Approximate values: calculated results with some random noise added.

We consider substitutional C on Ge or Si sites at the Si0.5Ge0.5/Ge(001) interface (sheet concentration of 1.55×10¹⁴ atoms/cm²) (remark: the alloy is an ordered stand-in), for which the approximate r²SCAN energy at the Si site in bulk Si0.5Ge0.5 relative to the main interface site is 0.1 eV.
For the E(−2/−3) - E_VBM of the (Nb_{Hf}–O_{i}) defect complex in monoclinic hafnium oxide (remark: the host may rearrange around Nb_Hf–O_i(-3)), approximate HSE yields about 4.49 eV.
The interfacial segregation energy relative to bulk GaAs for Si_Ga or Si_In at the In0.25Ga0.75As/GaAs(001) interface (sheet concentration of 1.56×10¹⁴ atoms/cm²), according to approximate r²SCAN, is 0.0 eV.
Method: approximate HSE06 + SOC; property: CBO (MgS0.5Se0.5 relative to Si0.09375Ge0.90625); structure: SiGe (90.625% Ge)/MgSSe (50% Se), coherently strained to (110)-oriented Ge (remark: this method failed a lab check: barrier for electrons); value: about 0.46 eV.
Density functional theory with approximate HSE06 + SOC puts the VBO (AlAs relative to In0.375Ga0.625P) for AlAs/InGaP (37.5% In), coherently strained to (110)-oriented GaAs at about -0.16 eV.
Modelling Mo0.75W0.25Te2 on MgAl2Se4 with approximate r2SCAN+rVV10 with HSE06 band edges, one finds that the CBO (Mo0.75W0.25Te2 relative to MgAl2Se4) is -0.4 eV.
Estimated W_sep (unrelaxed) for the largely disordered NiY–a-Al2O3 interface, with 2 interfacial O atoms per nm² (remark: a learned potential made the glass) (approximate r²SCAN): about 3.28 J m-2.
Evaluating the metastable E_CBM - E(0/−1) for the (F_{i}–H_{i}) defect complex in alpha-quartz silica with approximate HSE gives -0.36 eV.
Here the electron barrier height shift for the S-on-Si defect in atomic layer 2 (site 1, next to 4 Si atoms) of the Si/amorphous Ti0.50Si0.50 junction, sample 14 is given by approximate r2SCAN (Ansatz, on VASP's structure, k points: 4) as about 0.03 eV.
